Surrogate-model predictions

surrogate HSE06 hybrid DFT run on α-aluminum(III) oxide, complex formed by Cl replacing O and Sb replacing Al (Cl_O–Sb_Al) (remark: shallow levels aren't counted) finished: transition level above valence band (+1/-1) = 6.34 eV
ML-predicted HSE06 hybrid DFT run on wurtzite aluminium nitride, complex formed by As replacing N and W replacing Al (As_N–W_Al) (remark: shallow levels aren't counted) finished: transition level above valence band (+1/0) = 3.85 eV
ML-predicted HSE06 hybrid DFT run on β-trisilicon tetranitride, complex formed by Sn replacing Si and a N vacancy (Sn_Si–V_N) (remark: shallow levels aren't counted) finished: transition level above valence band (0/-1) = 2.73 eV
ML-predicted HSE06 hybrid DFT run on c-diindium trioxide, complex formed by Fe replacing In and Ti replacing In (Fe_In–Ti_In) (remark: shallow levels aren't counted) finished: transition level above valence band (+2/+1) = 0.28 eV
ML-HSE06 hybrid DFT run on carbon in No. 227, complex formed by a substitutional P dopant and N at an interstitial site (P_C–N_i) (remark: shallow levels aren't counted) finished: transition level above valence band (0/-1) = 5.1 eV
surrogate HSE06 hybrid DFT run on zinc telluride in No. 216, complex formed by Cr at an interstitial site and F at an interstitial site (Cr_i–F_i) (remark: shallow levels aren't counted) finished: transition level above valence band (+1/0) = 0.55 eV
ML-HSE06 hybrid DFT run on indium gallium zinc oxide in No. 10, complex formed by Be replacing In and Na replacing Zn (Be_In–Na_Zn), ordered alloy phase (remark: shallow levels aren't counted) finished: transition level above valence band (-1/-2) = 1.36 eV
ML-predicted HSE06 hybrid DFT run on m-zirconium(IV) oxide, complex formed by Ti replacing Zr and interstitial Zr (Ti_Zr–Zr_i) (remark: shallow levels aren't counted) finished: transition level above valence band (+2/+1) = 3.67 eV
ML-predicted HSE06 hybrid DFT run on alpha-quartz silicon(IV) oxide in No. 154, complex formed by Cr at an interstitial site and vanadium at an interstitial site (remark: shallow levels aren't counted) finished: transition level above valence band (0/-1) = 6.75 eV
surrogate HSE06 hybrid DFT run on 2H-moly disulfide, complex formed by Si replacing Mo and Sr replacing Mo (Si_Mo–Sr_Mo) (remark: shallow levels aren't counted) finished: transition level above valence band (-2/-3) = 1.42 eV
ML-HSE06 hybrid DFT run on hafnium zirconate in No. 7, complex formed by Sr replacing Hf and Ti replacing Zr (Sr_Hf–Ti_Zr), ordered alloy phase (remark: shallow levels aren't counted) finished: transition level above valence band (-2/-3) = 4.25 eV
ML-estimated HSE06 hybrid DFT run on zinc-blende SiGe in No. 216, complex formed by a Ge vacancy and Li at an interstitial site (V_Ge–Li_i), ordered alloy phase (remark: shallow levels aren't counted) finished: transition level above valence band (+1/0) = 0.09 eV
ML-estimated HSE06 hybrid DFT run on cubic cadmium(II) telluride, complex formed by As replacing Te and P replacing Te (As_Te–P_Te) (remark: shallow levels aren't counted) finished: transition level above valence band (0/-2) = 0.57 eV
ML-predicted HSE06 hybrid DFT run on HfO2 in Pca21, vacancy of O next to interstitial Ni (remark: shallow levels aren't counted) finished: transition level above valence band (-3/-4) = 5.67 eV
surrogate HSE06 hybrid DFT run on cubic Y2O3 in Ia-3, P on O's site next to interstitial H (remark: shallow levels aren't counted) finished: transition level above valence band (0/-2) = 4.27 eV
ML-HSE06 hybrid DFT run on zinc-blende gallium monoarsenide in No. 216, complex formed by Ge replacing Ga and Se replacing As (Ge_Ga–Se_As) (remark: shallow levels aren't counted) finished: transition level above valence band (+2/0) = 1.04 eV
estimated HSE06 hybrid DFT run on rhombohedral lanthanum aluminium oxide, complex formed by Cu replacing La and N at an interstitial site (Cu_La–N_i) (remark: shallow levels aren't counted) finished: transition level above valence band (+1/0) = 1.65 eV
estimated HSE06 hybrid DFT run on wurtzite gallium mononitride in No. 186, complex formed by Mg replacing Ga and Nb replacing Ga (Mg_Ga–Nb_Ga) (remark: shallow levels aren't counted) finished: transition level above valence band (+1/0) = 2.54 eV
ML-HSE06 hybrid DFT run on A-lanthanum sesquioxide, complex formed by In replacing La and Co at an interstitial site (In_La–Co_i) (remark: shallow levels aren't counted) finished: transition level above valence band (+1/0) = 4.04 eV
ML-estimated HSE06 hybrid DFT run on rock-salt magnesium monoxide, complex formed by C replacing O and Na replacing Mg (C_O–Na_Mg) (remark: shallow levels aren't counted) finished: transition level above valence band (-1/-2) = 4.14 eV
surrogate HSE06 hybrid DFT run on zinc-blende ZnS in F-43m, Ge on Zn's site next to N on S's site (remark: shallow levels aren't counted) finished: transition level above valence band (+1/-1) = 2.3 eV
estimated HSE06 hybrid DFT run on rutile SnO2 in P42/mnm, Sb on Sn's site next to interstitial Co (remark: shallow levels aren't counted) finished: transition level above valence band (+3/+2) = 1.63 eV
surrogate HSE06 hybrid DFT run on elemental silicon-I, complex formed by a substitutional Ag dopant and C at an interstitial site (Ag_Si–C_i) (remark: shallow levels aren't counted) finished: transition level above valence band (-1/-2) = 1.14 eV
ML-estimated HSE06 hybrid DFT run on anatase (titanium(IV) oxide), complex formed by Cu replacing Ti and Mg replacing Ti (Cu_Ti–Mg_Ti) (remark: shallow levels aren't counted) finished: transition level above valence band (-4/-5) = 2.2 eV